A fitted model's guesses for known or invented materials (not first-principles results)

We ran ML-DFT-HSE06 on the point defect Sn_Bi in yttrium bismuth nitride (YBiN₂) [Pmc2₁, no. 26] (remark: further charges may be stable) and found that its transition level ε(0/1−) measured from the VBM is 0.86 eV.
We ran ML-r2SCAN with HSE06 band edges on the point defect Sbᵢ in hafnium antimonide (Hf₃Sb₄) [I-43d, no. 220] (remark: further charges may be stable) and found that its transition level ε(0/1−) measured from the VBM is 0.39 eV.
We ran ML-DFT-HSE06 on the point defect N_Te in As1 Cu1 Ga2 Te2 [I-4m2, no. 119] (remark: further charges may be stable) and found that its transition level ε(0/1−) measured from the VBM is 0.04 eV.
We ran ML-r2SCAN with HSE06 band edges on the point defect Al_Sn in barium tin oxide (BaSn₂O₃) [C2/c, no. 15] (remark: further charges may be stable) and found that its transition level ε(0/1−) measured from the VBM is 1.31 eV.
When the point defect C_N in Ca1 Mg3 N4 Si1 [I4₁/a, no. 88] is calculated with ML-DFT-HSE06 (remark: further charges may be stable), the transition level ε(0/1−) measured from the VBM is 1.61 eV.
We ran ML-r2SCAN with HSE06 band edges on N on O's site in Al2GeO4F2 [Pnma] (remark: further charges may be stable) and found that its transition level ε(0/1−) measured from the VBM is 3.38 eV.
We ran ML-DFT-HSE06 on the point defect Va_N in magnesium gallium tin nitride (MgGa₂SnN₄) [I-42m, no. 121] (remark: further charges may be stable) and found that its transition level ε(0/1−) measured from the VBM is 2.70 eV.
When the point defect Li_Ca in orthorhombic Ca₂Ge is calculated with ML-DFT-HSE06 (remark: further charges may be stable), the transition level ε(0/1−) measured from the VBM is 0.00 eV.